tetragonal ordered Al0.75In0.25 (P4/mmm) by ML-r²SCAN -> TD 259 K